Approximate values from a learned model for real and hypothetical materials:

We ran ML-DFT-r2SCAN on crystalline Tl on top of HfO$_{2}$, interfacial oxygen 2 nm⁻² (remark: a learned potential made the glass) and found that its work of separation W$_{sep}$ without relaxation is 1.59 J/m2.
We ran ML-DFT-r2SCAN on FeBe on top of HfO$_{2}$ (remark: a learned potential made the glass) and found that its work of separation W$_{sep}$ without relaxation is 3.03 J/m2.
When crystalline PtHf on top of HfO$_{2}$ is calculated with ML-DFT-r2SCAN (remark: a learned potential made the glass), the work of separation W$_{sep}$ without relaxation is 3.94 J/m2.
When V$_{3}$Zr on top of HfO$_{2}$ is calculated with ML-DFT-r2SCAN (remark: a learned potential made the glass), the work of separation W$_{sep}$ without relaxation is 3.67 J/m2.
When GaTi on amorphous HfSiO4 is calculated with ML-DFT-r2SCAN (remark: a learned potential made the glass), the work of separation W$_{sep}$ without relaxation is 1.20 J/m2.
When Al3Cd on amorphous Al2O3 with 7 O/nm² between them is calculated with ML-DFT-r2SCAN (remark: a learned potential made the glass), the work of separation W$_{sep}$ without relaxation is 3.14 J/m2.
When crystalline Hf$_{3}$ZrN$_{4}$ on top of ZrO$_{2}$ is calculated with ML-DFT-r2SCAN (remark: a learned potential made the glass), the work of separation W$_{sep}$ without relaxation is 2.94 J/m2.
When Nb$_{3}$La on top of SiO$_{2}$ is calculated with ML-DFT-r2SCAN (remark: a learned potential made the glass), the work of separation W$_{sep}$ without relaxation is 2.09 J/m2.
We ran ML-DFT-r2SCAN on Pb$_{3}$Cu on top of HfO$_{2}$ (remark: a learned potential made the glass) and found that its work of separation W$_{sep}$ without relaxation is 0.20 J/m2.
When Pt$_{3}$Sc on top of Al$_{2}$O$_{3}$ is calculated with ML-DFT-r2SCAN (remark: a learned potential made the glass), the work of separation W$_{sep}$ without relaxation is 1.95 J/m2.
When Cr$_{3}$Ca on top of HfO$_{2}$ is calculated with ML-DFT-r2SCAN (remark: a learned potential made the glass), the work of separation W$_{sep}$ without relaxation is 2.87 J/m2.
When crystalline Ni$_{3}$TaC$_{4}$ on top of ZrO$_{2}$, interfacial oxygen 7 nm⁻² is calculated with ML-DFT-r2SCAN (remark: a learned potential made the glass), the work of separation W$_{sep}$ without relaxation is 2.87 J/m2.
When CrTa on top of SiO$_{2}$ is calculated with ML-DFT-r2SCAN (remark: a learned potential made the glass), the work of separation W$_{sep}$ without relaxation is 2.23 J/m2.
We ran ML-DFT-r2SCAN on BaAl on top of SiO$_{2}$ (remark: a learned potential made the glass) and found that its work of separation W$_{sep}$ without relaxation is 2.21 J/m2.
We ran ML-DFT-r2SCAN on Pt$_{3}$Tc on top of HfO$_{2}$ (remark: a learned potential made the glass) and found that its work of separation W$_{sep}$ without relaxation is 1.91 J/m2.
We ran ML-DFT-r2SCAN on SbTi on amorphous HfO2 (remark: a learned potential made the glass) and found that its work of separation W$_{sep}$ without relaxation is 1.41 J/m2.
When SbTc on top of SiO$_{2}$ is calculated with ML-DFT-r2SCAN (remark: a learned potential made the glass), the work of separation W$_{sep}$ without relaxation is 0.04 J/m2.
We ran ML-DFT-r2SCAN on PdRu on top of SiO$_{2}$ (remark: a learned potential made the glass) and found that its work of separation W$_{sep}$ without relaxation is 0.38 J/m2.
We ran ML-DFT-r2SCAN on crystalline HfNbN$_{2}$ on top of ZrO$_{2}$ (remark: a learned potential made the glass) and found that its work of separation W$_{sep}$ without relaxation is 1.81 J/m2.
When Cd$_{3}$Ta on top of Al$_{2}$O$_{3}$ is calculated with ML-DFT-r2SCAN (remark: a learned potential made the glass), the work of separation W$_{sep}$ without relaxation is 0.67 J/m2.
We ran ML-DFT-r2SCAN on crystalline Mo$_{3}$ZrN$_{4}$ on top of Al$_{2}$O$_{3}$ (remark: a learned potential made the glass) and found that its work of separation W$_{sep}$ without relaxation is 1.65 J/m2.
When AlMg on top of ZrO$_{2}$ is calculated with ML-DFT-r2SCAN (remark: a learned potential made the glass), the work of separation W$_{sep}$ without relaxation is 2.01 J/m2.
When crystalline Ca$_{3}$In on top of ZrO$_{2}$ is calculated with ML-DFT-r2SCAN (remark: a learned potential made the glass), the work of separation W$_{sep}$ without relaxation is 3.55 J/m2.
When crystalline ZrTiC$_{2}$ on top of ZrO$_{2}$, interfacial oxygen 2 nm⁻² is calculated with ML-DFT-r2SCAN (remark: a learned potential made the glass), the work of separation W$_{sep}$ without relaxation is 4.48 J/m2.